Approximate values: calculated results with some random noise added.

For the In0.5Al0.5P/GaAs heterojunction, pseudomorphic on AlP0.625Sb0.375(001), the ΔEc (second layer relative to the first layer) expected from approximate HSE06 + SOC is about -0.3 eV.
System: Fe migration by the interstitial mechanism in SnO (P4/nmm, tetragonal, charge +1, unpaired electrons: 3); functional: approximate r²SCAN; migration energy barrier Em parallel to the (0 0 1) plane: about 0.06 eV.
Approximate HSE06 predicts the energy to transfer the dopant from the In0.5Al0.5As interior to the interface for B_Al, B_Ga or B_In at the In0.5Al0.5As/In0.5Ga0.5As(001) interface (areal density 1.44 × 10¹⁴ cm⁻²) to be 0.0 eV.
The approximate HSE06 result for the migration energy barrier Em parallel to the (0 0 1) plane of Cl diffusing interstitially in wurtzite BeO (q=+1) is about 2.2 eV.
Using approximate HSE06, we find that the Eb (energy released on pairing) for neutral defects for the H interstitial complexed with a vacancy in diamond-cubic Ge is 2.4 eV.
The predicted E(impurity at interface) − E(impurity in bulk Si) for Zn in place of Ge or Si at the interface of Si0.5Ge0.5 on Si(111) (0.65×10¹⁴ per cm²) (remark: the alloy is an ordered stand-in), using approximate r²SCAN, is about -0.57 eV.
With the approximate r²SCAN (VASP, unrelaxed) functional, the ΦBn shift for the arsenic impurity occupying germanium site 3 in plane 4, surrounded by 1 Ge and 3 Si, at an amorphous Ti0.50(Si,Ge)0.50 contact on Si0.5Ge0.5 (sample 2) works out to about -0.42 eV.
The short answer is that the approximate r²SCAN Qd for vacancy-assisted diffusion of substitutional Zr on Au sites in fcc Au is 1.64 eV.
Within approximate HSE06, the metastable trap depth Ec − Et (0/−1) for an O interstitial complexed with substitutional Si on the Al site in corundum (Al2O3) comes to about 4.7 eV.
The metastable trap depth Ec − Et (−1/−2) for the H interstitial complexed with the H interstitial in zircon-type O4SiZr, according to approximate HSE06, is 1.40 eV.
Question: For a ScOBr/CdBr2 van der Waals heterostructure, what is the ΔEc (top layer relative to the bottom layer) in approximate r²SCAN+rVV10 with HSE06 band edges? Answer: 0.29 eV.
Turning to Al diffusing interstitially in hexagonal BN (q=+1), the approximate r²SCAN migration energy barrier Em parallel to the (0 0 1) plane amounts to about 0.29 eV.
Our approximate HSE06 estimate of the ΔEm ([0 0 1] direction) for Sb diffusing interstitially in orthorhombic N2OSi2 (q=-1) is about 0.67 eV.
The value we adopt for the approximate r²SCAN E(impurity at interface) − E(impurity in bulk Si) of zinc substituted for germanium or silicon at the interface of Si0.5Ge0.5 grown on Si(001) (areal density 1.69 × 10¹⁴ cm⁻²) (remark: the alloy is an ordered stand-in) is about -0.48 eV.
Method: approximate HSE06; property: metastable trap level Et − Ev (−1/−2); structure: Sr on La's site next to a vacancy of La in hexagonal La2O3 (P-3m1) (remark: the host may rearrange around Sr_La–v_La(-2)); value: about 1.1 eV.
